1. Ho2C2Te (space group No. 15): ML-r2SCAN (remark: 4f levels left out) predicted bandgap 0.00 eV
2. HfB2/AlN(10-10) Schottky contact: ML-r²SCAN with HSE06 band edges (remark: this method failed a lab check) ΦBn 2.63 eV
3. LaSnAu2OF9 (space group P21/c), Au and Sn on each other's sites, charge: 0: ML-r2SCAN site-exchange energy for two neighboring atoms 2.55 eV
4. La2AgAlS5 (space group No. 36), (100) facet, from the bulk band edges: ML-HSE06 ionization potential 5.38 eV
5. rhombohedral ZnPtF6(01-12) on cubic Cu(100): ML-r²SCAN+rVV10 (remark: this method failed a lab check) work of separation W_sep 1.17 J m-2
6. Sr2Si (space group No. 62): ML-HSE06+D3 predicted bandgap 0.75 eV
7. W2Fe3Co (space group No. 166), (0001) facet: ML-r2SCAN surface energy σ 2.96 J m-2
8. Rb4Mg4Au3 (space group No. 119): ML-r2SCAN ΔHf -0.24 eV/atom
9. ZnZr(BO3)2 (space group No. 41): ML-HSE06, on the structure from r²SCAN+U high-frequency dielectric constant 3.41
10. Ra3Sr3Ac12Y2O28 (space group No. 44), absolute temperature 300 K: ML-r2SCAN isotopically pure κph 1.93 W m⁻¹ K⁻¹
11. melt-quenched amorphous Te29Hf2.7Si1.7O66.7: ML-r²SCAN+rVV10 (remark: a learned potential made the glass) energy of formation ΔEf -1.38 eV/atom
12. cubic TaC(100) on cubic RbAu(110): ML-r²SCAN+rVV10 (remark: this method failed a lab check) work of separation W_sep 0.82 J m-2
13. InAsSb (6.25% Sb)/AlGaSb (50% Al) interface grown on In0.046Al0.954Sb(110): ML-HSE06+SOC (remark: this method failed a lab check) conduction band offset (Al0.5Ga0.5Sb relative to InAs0.9375Sb0.0625) 1.34 eV
14. BaNiN3 (space group No. 12): ML-HSE06 with spin-orbit coupling where it matters, over all directions electron band mass 3.1 m₀
15. tetragonal MoSi2(001) on orthorhombic SrTa2O6(100): ML-r²SCAN+rVV10 (remark: this method failed a lab check) work of separation W_sep 1.11 J m-2
16. CsCr10P2O31 (space group No. 14): ML-GW (G0W0@r²SCAN) predicted bandgap 2.47 eV